Estimated by a model fitted to DFT

film of ScPt₃ (100) on CuAl₂ (101)
functional: ML-estimated r2SCAN+rVV10
ideal work of separation: 4.4 J/m2

film of WC (101̄0) on AgCu₂PS₄ (010)
functional: ML-estimated r2SCAN+rVV10
remark: this method failed a lab check: work of separation
ideal work of separation: 1.1 J/m2

film of BaPd (010) on BaMoO₃ (100)
functional: ML-estimated r2SCAN+rVV10
ideal work of separation: 1.2 J/m2

film of TiW (100) [bcc (100)] on VIr₃ (111)
functional: ML-estimated r2SCAN+rVV10
ideal work of separation: 5 J/m2

Im-3m Fe(100) on F-43m YPtSb(110)
functional: ML-estimated r2SCAN+rVV10
remark: this method failed a lab check: work of separation
ideal work of separation: 2.4 J/m2

Fm-3m Ni(100) on Pnma BaCl2(100)
functional: ML-estimated r2SCAN+rVV10
remark: this method failed a lab check: work of separation
ideal work of separation: 0.8 J/m2

film of CoSi (111) on MnBi (101̄0)
functional: ML-estimated r2SCAN+rVV10
ideal work of separation: 2.2 J/m2

film of KLaO₂ (0001) on GaP (111)A
functional: ML-estimated r2SCAN+rVV10
ideal work of separation: 0.4 J/m2